Ca2Sn (001) deposited on Ba3SnO (100), coincidence cell 4 by ML-r²SCAN+rVV10 -> shortest distance across 2.8 Å
Ge3O4 in I41/amd, no. 141 by ML-r²SCAN+U -> highest longitudinal phonon frequency at gamma 707 cm-1
V2ZnMo4Rh2W12 in I4/mmm, no. 139 by ML-r²SCAN -> rms Fermi velocity 4.5 ×10⁵ m/s
LaHfNiAs3 in P21/m, no. 11 by ML-r²SCAN -> reflectance (550 nm) 44 %